Rough figures, taken from calculations and perturbed at random.

For a system consisting of the Si<sub>0.75</sub>Ge<sub>0.25</sub>/Si(001) heterojunction with Cu incorporated interstitially at the interface (1.69 x 10^14 cm^-2) (remark: the alloy is an ordered stand-in), the approximate HSE06 impurity energy at the interface relative to the Si interior is -0.02 eV.
The approximate HSE06 + SOC result for the change in electron Schottky barrier height of the amorphous Ti<sub>0.50</sub>(Si,Ge)0.50 contact to Si<sub>0.5</sub>Ge<sub>0.5</sub> with Si replaced by P at film site 9 (sample 6, neighbouring atoms 4 Ti, 1 Ge and 1 Si) is about -0.01 eV.
The short answer is that the approximate r²SCAN solute segregation energy at the strongest trapping site for Ag in Ru at 550 K is about -1.07 eV.
Here the (0/-2) thermodynamic transition level above the valence band edge for a nearest-neighbor Va<sub>Ge</sub>–Si<sub>Ge</sub> pair in quartz-type germanium(IV) oxide (remark: Si_Ge–v_Ge(0) has rearranged away from the named sites; the host may rearrange around Si_Ge–v_Ge(0); the host may rearrange around Si_Ge–v_Ge(-2); Si_Ge–v_Ge can rearrange into a lower defect) is given by approximate HSE06 as 4.81 eV.
Density functional theory with approximate r²SCAN+rVV10 with HSE06 band edges puts the valence-band offset (film minus the substrate) for I-43m Li3NbO4(110) on P212121 BaSiO3(001) at -0.43 eV.
